Estimates, from a fitted model

# ML-estimated dielectric constant; ML-estimated thermal conductivity [W/(cm K)]; ML-estimated compression modulus [GPa]
Ca2ZnTeO6: 14.8 0.0260 146
CeGeTaO6: 25.4 0.0307 143
K2CdICl5: 7.5 0.0055 16.3
SbIO5: 10.5 0.0266 37.9
Ca4GdDy3O10: 18.8 0.0157 124
SrZrSi3O9 [P-6c2]: 7.9 0.0271 115
AlCo9InO12: 13.9 0.0420 180
RbCu2F5: 6.2 0.0161 37.3
YVRuO6: 15.3 0.0393 137
Rb3Nb3SnNF19: 7.4 0.0081 17.8
NdH5CSe2CsO8: 7.4 0.0079 26.6
PbTi0.47Hf0.53O3: 360 0.0177 102
Be0.2Fe0.8Se: 12.7 0.0350 45.4
NdSbO4: 14.5 0.0478 145
Mg4Lu2Al6OsO18: 13.4 0.0481 192
Si2As2O: 10.4 0.071 37.5